These calculated values have been blurred a little, so none is exact

approximate HSE06 run on corundum (Al2O3), substitutional calcium on the aluminum sublattice next to germanium on the aluminum site finished: +1/0 thermodynamic level below the CBM = 6.92 eV
approximate HSE06 run on polar orthorhombic HfO2, substitutional Ta on the Hf site paired with Mg at a site normally held by Hf at nearest-neighbour distance (remark: the host may rearrange around Mg_Hf–Ta_Hf(+1); the host may rearrange around Mg_Hf(0)) finished: complex binding energy, Mg_Hf(0) + Ta_Hf(+1) → Mg_Hf–Ta_Hf(+1) = 0.47 eV